Output of a DFT surrogate for possibly hypothetical materials (not simulated directly):

rhombohedral Al10 Li9 O19 (No. 146) / ML-r2SCAN / mean electron mass: 1.32 electron masses
monoclinic Hg2 Rb2 Se4 U1 (No. 14) / ML-r2SCAN+rVV10 / mean electron mass: 7.1 electron masses